Predictions of a model fitted to DFT for possibly hypothetical materials.

ML-r2SCAN+rVV10 with HSE06 band edges predicts that ML ZrNCl contacted by ZrC(100) (remark: this method failed a lab check) has a φ_Bn of 0.05 eV.
ML-r2SCAN+rVV10 with HSE06 band edges predicts that ML SnSe contacted by HfTe2 (remark: this method failed a lab check) has a φ_Bn of 1.44 eV.
ML-r2SCAN+rVV10 with HSE06 band edges gives ML GaTe contacted by Bi(0001) (remark: this method failed a lab check) a φ_Bn of 0.44 eV.
ML-r2SCAN+rVV10 with HSE06 band edges gives ML HfSe2 contacted by TiSe2 (remark: this method failed a lab check) a φ_Bn of 0.66 eV.
ML-r2SCAN+rVV10 with HSE06 band edges gives ML InSe contacted by CoSi2(111) (remark: this method failed a lab check) a φ_Bn of 0.74 eV.
ML-r2SCAN+rVV10 with HSE06 band edges predicts that ML WS2 contacted by As(0001) (remark: this method failed a lab check) has a φ_Bn of 0.55 eV.
ML-r2SCAN+rVV10 with HSE06 band edges predicts that monolayer PtTe2 on IrTe2 (remark: this method failed a lab check) has a φ_Bn of 0.74 eV.
ML-r2SCAN+rVV10 with HSE06 band edges predicts that ML GaSe contacted by Os(0001) (remark: this method failed a lab check) has a φ_Bn of 0.87 eV.
ML-r2SCAN+rVV10 with HSE06 band edges gives monolayer HfSe2 on NbS2 (remark: this method failed a lab check) a φ_Bn of 1.19 eV.
ML-r2SCAN+rVV10 with HSE06 band edges predicts that ML WSi2N4 contacted by Au(100) (remark: this method failed a lab check) has a φ_Bn of 1.48 eV.
ML-r2SCAN+rVV10 with HSE06 band edges predicts that ML SnO contacted by Re(0001) (remark: this method failed a lab check) has a φ_Bn of 1.59 eV.
ML-r2SCAN+rVV10 with HSE06 band edges predicts that monolayer BiOBr on Pt(110) (remark: this method failed a lab check) has a φ_Bn of -0.24 eV.
ML-r2SCAN+rVV10 with HSE06 band edges gives ML ZrSe2 contacted by PdTe2 (remark: this method failed a lab check) a φ_Bn of 0.26 eV.
ML-r2SCAN+rVV10 with HSE06 band edges gives ML PtTe2 contacted by TaSe2 (remark: this method failed a lab check) a φ_Bn of 0.98 eV.
ML-r2SCAN+rVV10 with HSE06 band edges gives ML Bi2Se3 contacted by Cu(110) (remark: this method failed a lab check) a φ_Bn of -0.81 eV.
ML-r2SCAN+rVV10 with HSE06 band edges predicts that ML ZrNCl contacted by Pb(111) (remark: this method failed a lab check) has a φ_Bn of 0.14 eV.
ML-r2SCAN+rVV10 with HSE06 band edges predicts that ML ZrS3 contacted by Ru(10-10) (remark: this method failed a lab check) has a φ_Bn of 0.17 eV.
ML-r2SCAN+rVV10 with HSE06 band edges gives monolayer GeS on HfTe2 (remark: this method failed a lab check) a φ_Bn of 1.72 eV.
ML-r2SCAN+rVV10 with HSE06 band edges predicts that ML SnO contacted by HfN(100) (remark: this method failed a lab check) has a φ_Bn of 1.26 eV.
ML-r2SCAN+rVV10 with HSE06 band edges predicts that ML MoSi2N4 contacted by Cu(111) (remark: this method failed a lab check) has a φ_Bn of 0.60 eV.
ML-r2SCAN+rVV10 with HSE06 band edges gives monolayer PtSe2 on Ni(111) (remark: this method failed a lab check) a φ_Bn of 1.12 eV.
ML-r2SCAN+rVV10 with HSE06 band edges predicts that ML GaSe contacted by NiSi2(110) (remark: this method failed a lab check) has a φ_Bn of 1.31 eV.
ML-r2SCAN+rVV10 with HSE06 band edges predicts that ML SnSe contacted by WSi2(110) (remark: this method failed a lab check) has a φ_Bn of 0.58 eV.
ML-r2SCAN+rVV10 with HSE06 band edges gives ML HfSe2 contacted by NbSe2 (remark: this method failed a lab check) a φ_Bn of 0.88 eV.